In place of calculations or measurements, all entries below give a machine-learned model's estimate of what the named method would yield. Some random noise has been added.

We consider the W(110)-on-N-terminated tungsten carbide-type TaN(10-12) interface carrying F at an areal density of 10.5 nm^-2 (remark: not checked against measurements), for which the estimated r²SCAN separation energy per unit area (after relaxation, impurity kept on the side that minimizes the energy) is 0.5 J m-2.
Estimated r²SCAN solute segregation energy (energy with the dopant at its preferred interface site less that with it in the semiconductor) for P at a site normally held by Si sitting between the HfMo2 (relaxed from COD 1522747) film and the Si(100) surface (remark: an idealized interface): -1.2 eV.
Estimated r²SCAN | substitutional Te at the interface of Ta0.7Ga0.3O2.2 on Si(100) (remark: an idealized interface; a learned potential made the glass) | interface segregation energy | -0.55 eV
Estimated r²SCAN predicts the segregation energy (dopant energy at the best interface site minus that inside the semiconductor) for a substitutional Se atom at the junction of Fe3Si and SiGe(110) (remark: an idealized interface) to be -2.6 eV.
We report the estimated HSE E_bind (neutral pair from neutral constituents, isolated defects minus complex) for a manganese–aluminum defect pair (Mn_{Ge}–Alᵢ) in germanium as 2.5 eV.
This section concerns silicon-site ruthenium complexed with a vacant silicon site (Ru_Si–Va_Si) in 4H-carborundum, whose E_bind for neutral pair from neutral constituents (positive if bound) in estimated HSE is about 1.7 eV.
